Estimated by a model fitted to DFT

1. corundum-type In2O3(0001)/Pb(111) interface: ML-predicted r2SCAN+rVV10 (remark: this method failed a lab check: a work of adhesion's change between two substrates) reversible work per unit area to separate the interface into two free surfaces 0.96 J/m2
2. L12 ScRh3(100) with a face-centered cubic Ag(110) overlayer: ML-predicted r2SCAN+rVV10 work per unit area to separate the interface into two free surfaces 3.14 J/m2
3. tetragonal HgCdTe2(100) [zincblende (110)] with an orthorhombic Pd3B(001) overlayer: ML-predicted r2SCAN+rVV10 (remark: this method failed a lab check: work of separation) work per unit area to separate the interface into two free surfaces 1.31 J/m2
4. hexagonal TiSe(10-10) with a tetragonal CuAl2(101) overlayer: ML-predicted r2SCAN+rVV10 work per unit area to separate the interface into two free surfaces 1.16 J/m2
5. tetragonal MnF2(100) with a cubic Laves phase NdPt2(110) overlayer: ML-predicted r2SCAN+rVV10 (remark: this method failed a lab check: work of separation) work per unit area to separate the interface into two free surfaces 1.73 J/m2
6. orthorhombic GeSe(100) with a hexagonal Pt2Si3(0001) overlayer: ML-predicted r2SCAN+rVV10 (remark: this method failed a lab check: work of separation) work per unit area to separate the interface into two free surfaces 1.12 J/m2
7. TiSi-terminated Ti5Si3(0001)/W(110) interface: ML-predicted r2SCAN+rVV10 (remark: this method has passed no lab check, and failed one on pairs that react) reversible work per unit area to separate the interface into two free surfaces 4.67 J/m2
8. scheelite-type SrZnF4(001) with a L12 Ni3Si(100) overlayer: ML-predicted r2SCAN+rVV10 (remark: this method failed a lab check: work of separation) work per unit area to separate the interface into two free surfaces 0.82 J/m2
9. P63/mcm Nb5N6(0001) on Pm-3m NdHg(111): ML-predicted r2SCAN+rVV10 work per unit area to separate the interface into two free surfaces 2.83 J/m2
10. P63/mmc Sr(0001) on P63/mcm Ti5Si3(0001): ML-predicted r2SCAN+rVV10 work per unit area to separate the interface into two free surfaces 2.02 J/m2
11. cementite-type Cr3C(010) with a CsCl-type TbZn(111) overlayer: ML-predicted r2SCAN+rVV10 work per unit area to separate the interface into two free surfaces 4.01 J/m2
12. trigonal Nd2O2S(0001) with a cubic VN(100) overlayer: ML-predicted r2SCAN+rVV10 (remark: this method failed a lab check: work of separation) work per unit area to separate the interface into two free surfaces 1.01 J/m2